Machine-learning estimates, not calculations

Calculations on the Im-3m Fe(110)/I4_1/a CaMoO4(112) interface with ML-r2SCAN+rVV10 (remark: this method failed a lab check: work of separation) yield a W_sep of 1.18 J/m². Calculations on the Fm-3m HfN(100)/F-43m InSb(110) interface with ML-r2SCAN+rVV10 (remark: this method failed a lab check: work of separation) yield a W_sep of 1.23 J/m². Calculations on the R-3m PtCoO2(0001)/F-43m ZnTe(111)A interface with ML-r2SCAN+rVV10 (remark: this method failed a lab check: work of separation) yield a W_sep of 2.57 J/m². Calculations on the P6_3/mmc AuSn(10-10)/I4_1/amd Mo2N(001) interface with ML-r2SCAN+rVV10 yield a W_sep of 2.29 J/m². Calculations on the I4/mmm MoSi2(110)/F-43m AlSb(111)A interface with ML-r2SCAN+rVV10 (remark: this method failed a lab check: work of separation) yield a W_sep of 1.74 J/m². With ML-r2SCAN+rVV10, we obtain for the I4/mcm Ni2B(110)/Fm-3m Ir(111) interface a W_sep of 4.63 J/m². Calculations on K(110) on Ta-terminated TaB2(0001) (aluminium diboride type) with ML-r2SCAN+rVV10 (remark: this method has passed no lab check, and failed one on pairs that react) yield a W_sep of 0.87 J/m². Calculations on the Cmcm BaZnOS(110)/P2_1/c TaON(11-1) interface with ML-r2SCAN+rVV10 yield a W_sep of 1.46 J/m². With ML-r2SCAN+rVV10, we obtain for the P2_1/m TaSe3(001)/P-4m2 InGaSb2(112) [zincblende (110)] interface (remark: this method failed a lab check: work of separation) a W_sep of 0.4 J/m². With ML-r2SCAN+rVV10, we obtain for P63/mmc Tl(10-10) on F-43m NiMnSb(100) a W_sep of 1.79 J/m². With ML-r2SCAN+rVV10, we obtain for the Pnma IrSi(010)/Fm-3m ZrO2(111) interface (remark: this method failed a lab check: work of separation) a W_sep of 1.71 J/m². Calculations on the Pm-3m CsHgF3(100)/Pnma SrY2O4(001) interface with ML-r2SCAN+rVV10 yield a W_sep of 1.76 J/m². Calculations on the R-3m Ba2NF(01-12)/Ibam Ba2ZnBi2(110) interface with ML-r2SCAN+rVV10 yield a W_sep of 0.68 J/m². Calculations on the Pm-3m SmRh(100)/Pm-3m LaPd3(110) interface with ML-r2SCAN+rVV10 yield a W_sep of 3.51 J/m². Calculations on F-43m AlSb(111)B on Fm-3m PbSe(111) with ML-r2SCAN+rVV10 yield a W_sep of 1.08 J/m². Calculations on the Fm-3m TaC(100)/I4/mcm W5Si3(100) interface with ML-r2SCAN+rVV10 yield a W_sep of 2.02 J/m². With ML-r2SCAN+rVV10, we obtain for P4/nmm NaMgAs(101) on Pmna PdP2O6(010) a W_sep of 1.11 J/m². Calculations on the P-3m1 ZrTe2(0001)/P6_3/mmc MoSe2(0001) interface with ML-r2SCAN+rVV10 (remark: this method failed a lab check: work of separation) yield a W_sep of 0.3 J/m². With ML-r2SCAN+rVV10, we obtain for the Pm-3n Mo3Ga(110)/Fm-3m BaO(100) interface (remark: this method failed a lab check: work of separation) a W_sep of 1.75 J/m². With ML-r2SCAN+rVV10, we obtain for I4/mmm TiGa3(001) on P6/mmm LaCu2(10-11) a W_sep of 2.42 J/m². Calculations on the Cmcm CrB(010)/Pm-3m PrMg(110) interface with ML-r2SCAN+rVV10 yield a W_sep of 3.22 J/m². Calculations on the P6_3/mmc ZrNi3(10-10)/Fmmm Cs2P3(111) interface with ML-r2SCAN+rVV10 (remark: this method failed a lab check: work of separation) yield a W_sep of 1.51 J/m². With ML-r2SCAN+rVV10, we obtain for I4/m Ta4N5(001) on P63/m Nb3S4(10-10) a W_sep of 2.23 J/m². With ML-r2SCAN+rVV10, we obtain for the Fdd2 Y3Ge5(001)/P-3m1 Ti2O(01-11) interface a W_sep of 2.44 J/m². With ML-r2SCAN+rVV10, we obtain for Pm-3m ThRh3(111) on Pnma SrIn2O4(100) (remark: this method failed a lab check: work of separation) a W_sep of 2.59 J/m². With ML-r2SCAN+rVV10, we obtain for Fm-3m Pt(110) on F-43m GaN(110) (remark: this method failed a lab check: work of separation) a W_sep of 2.64 J/m². With ML-r2SCAN+rVV10, we obtain for P-3m1 TiTe2(0001) on Fm-3m CaF2(111) (remark: this method failed a lab check: work of separation) a W_sep of 0.27 J/m². With ML-r2SCAN+rVV10, we obtain for the Cmcm Y3Ge4(001)/Fm-3m Pb(111) interface a W_sep of 1.22 J/m². With ML-r2SCAN+rVV10, we obtain for the P2_1/m HfTe3(001)/P6_3/mmc PtSb(10-10) interface a W_sep of 0.39 J/m². With ML-r2SCAN+rVV10, we obtain for P63/mmc Zr(10-10) on P63mc PbI2(0001) [4H polytype] (remark: this method failed a lab check: work of separation) a W_sep of 1.25 J/m². Calculations on the Cmc2_1 WP2(010)/I4/mmm Ba4As2O(001) interface with ML-r2SCAN+rVV10 (remark: this method failed a lab check: work of separation) yield a W_sep of 1.17 J/m². Calculations on the P6_3/mmc Re(0001)/P6_3/mmc Dy(10-10) interface with ML-r2SCAN+rVV10 yield a W_sep of 3.63 J/m².